| Formula | Symmetry | Theory | Modulus of rigidity (G) [GPa] |
|---|---|---|---|
| Bi2Ga4GeTe14Ti7 | C2/m | ML-r2SCAN+rVV10 | 26 |
| intermetallic TmAgSn | F-43m | ML-r2SCAN meta-GGA | 44 |
| calcium nickel platinum germanide (CaNiPtGe2) | I-4m2 | ML-r2SCAN meta-GGA | 33 |
| palladium tungsten oxide (Pd3WO6) | Ia-3 | ML-r2SCAN meta-GGA | 49 |
| scandium hafnium titanium carbide (ScHf2TiC4) | R-3m | ML-r2SCAN meta-GGA | 156 |
| NS3Y3 | R3 | ML-r2SCAN meta-GGA | 42 |
| yttrium iridium germanide (Y4IrGe3) | P4/mmm | ML-r2SCAN meta-GGA | 37 |
| TiNb3O8 | P-4m2 | ML-r2SCAN meta-GGA | 68 |
| In4P4SeZn | P1 | ML-r2SCAN meta-GGA | 32 |
| nickel rhodium germanide (NiRh3Ge2) | Cm | ML-r2SCAN meta-GGA | 63 |
| CsRbMg2TaNbO8 | P-1 | ML-r2SCAN meta-GGA | 22 |
| RbNiCoSe2 | C222 | ML-r2SCAN meta-GGA | 21 |
| intermetallic Sr2ZnAu | Pmc21 | ML-r2SCAN meta-GGA | 14 |
| Cs3La3Ta4V2O21 | P-3m1 | ML-r2SCAN meta-GGA | 31 |
| Au4Ga3SiZn2 | P-4m2 | ML-r2SCAN meta-GGA | 20 |
| intermetallic CuMo3Fe8 | P3m1 | ML-r2SCAN meta-GGA | 93 |
| K6AlAs2 | Ibam | ML-DFT (PBEsol) | 3.6 |
| intermetallic Mn2Pd3Au2 | C2/m | ML-r2SCAN meta-GGA | 51 |
| Sm2WC2 | P42/mnm | ML-r2SCAN meta-GGA | 84 |
| La4SeS5 | R-3m | ML-r2SCAN meta-GGA | 22 |
| GePb4S5Se3Sr | P21/m | ML-r2SCAN+rVV10 | 19 |
| lithium ruthenium cobalt silicide (LiRuCoSi) | F-43m | ML-r2SCAN meta-GGA | 90 |
| Ba4Ag2Ge | R-3m | ML-r2SCAN meta-GGA | 9 |
| copper magnesium oxide (CuMg4O5) | C2/m | ML-r2SCAN+U | 113 |
| strontium iridium actinium oxide (Sr3Ir2AcO9) | P63/mmc | ML-r2SCAN meta-GGA | 40 |
| Ge3O12Te2 | R-3 | ML-r2SCAN meta-GGA | 63 |
| KNbO6SbSr | Fddd | ML-DFT (PBEsol) | 91 |
| Ni3O8Rb2Sb | P-1 | ML-r2SCAN+U | 35 |
| intermetallic Ca10Al5In3Ru2 | C2/m | ML-r2SCAN meta-GGA | 23 |
| intermetallic Ca3MgAg4 | P4/mmm | ML-r2SCAN meta-GGA | 17 |
| MnTi3V8O28 | R-3 | ML-r2SCAN meta-GGA | 36 |
| GeN7Ru2Sr2Ta4 | Pnma | ML-r2SCAN meta-GGA | 115 |